# Predictions of a model fitted to DFT for known or invented materials

Crystal	Theory	Φ(film) − Φ(substrate) [eV]
Pm-3m Cu3Au(111) on Fm-3m Cu(100), fit 3	ML-r2SCAN+rVV10	0.4